Provenance: each value below was estimated by a machine-learned model emulating the named method, and none was calculated or measured. Some random noise has been added.

For an extra Nb atom between lattice sites at an interface site in the amorphous Hf0.6Mg0.4O1.6/Si(001) stack (remark: an idealized interface; a learned potential made the glass), we find the ML-predicted r2SCAN best-site segregation energy to be 0.7 eV.
The dopant segregation energy (positive if the dopant prefers the semiconductor interior to every interface site) obtained with ML-predicted r2SCAN for an extra Cl atom between lattice sites at the SiGe(110) face beneath a layer of Zr2Si (remark: an idealized interface) is -2.9 eV.
For an interstitial Ru atom at the plane of contact between V3Ge and SiGe(110) (remark: an idealized interface), the segregation energy per dopant atom at the ML-predicted r2SCAN level of theory is -2.4 eV.
[ML-predicted r2SCAN] The segregation energy (energy change on moving the dopant from inside the semiconductor to its most stable interface site) for the Au interstitial at the buried interface of VGe2-covered Ge(110) (remark: an idealized interface) is about -2.7 eV.
Based on ML-predicted r2SCAN, the segregation energy per dopant atom for Te on the Si sublattice at the IrGa/Si(111) interface (remark: an idealized interface) is estimated at about -2.36 eV.
If ML-predicted r2SCAN is used for the ScZn/Si(001) interface with the Ga-on-Si substitution (remark: an idealized interface), the resulting dopant segregation energy (best interface site relative to the semiconductor interior, negative if the interface is preferred) is about -1.5 eV.
For the interfacial segregation energy of substitutional Ga where NiGe (MnP type) meets SiGe(110) (remark: an idealized interface), ML-predicted r2SCAN yields about -0.6 eV.
In the case of the Mn interstitial at the interface of WSi2 (MoSi2 type) on Ge(001) (remark: an idealized interface), the interface segregation energy from ML-predicted r2SCAN is about -2.40 eV.
Based on ML-predicted r2SCAN, the segregation energy per dopant atom for the W_i defect at the plane of contact between amorphous La2O3 and Ge(001) (remark: an idealized interface; a learned potential made the glass) is estimated at -3.87 eV.
Going by ML-predicted r2SCAN, the segregation energy (minimum dopant energy over interface sites minus its energy within the semiconductor) for the HfGe2 (C49)/Ge(001) heterointerface hosting an interstitial Sc atom (remark: an idealized interface) should be -2.44 eV.
Estimated segregation energy (final minus initial energy as the dopant leaves the semiconductor interior for the best interface site) for Ti2Cu3 (relaxed from COD 1525232) on Si(001) with the Be_Si substitutional defect at the interface (remark: an idealized interface) (ML-predicted r2SCAN): about -2.30 eV.
Applied to substitutional Be at the plane of contact between Mo and Si(111) (remark: an idealized interface), ML-predicted r2SCAN gives the bulk-to-interface segregation energy as -2.10 eV.
In the ML-predicted r2SCAN description of amorphous ScTaO4 on SiGe(001) with an extra B atom between lattice sites at the interface (remark: an idealized interface; a learned potential made the glass), the energy of segregation (dopant at the optimal interface site minus dopant in the semiconductor) is about -2.5 eV.
The table lists the ML-predicted r2SCAN bulk-to-interface segregation energy for the Bi-on-Si substitution at an interface site in the LaSi/SiGe(001) stack (remark: an idealized interface) as -2.1 eV.
According to ML-predicted r2SCAN, the dopant segregation energy (best interface site relative to the semiconductor interior, negative if the interface is preferred) for an interstitial Ti atom at the YCu2 (relaxed from COD 2310298)/Ge(001) interface (remark: an idealized interface) equals about -2.6 eV.
Using ML-predicted r2SCAN, we find that the interface segregation energy (referenced to the dopant inside the semiconductor, negative if the best interface site attracts it) for interstitial vanadium at the boundary between SiGe(001) and a film of Sr5Si3 (remark: an idealized interface) is about -1.1 eV.
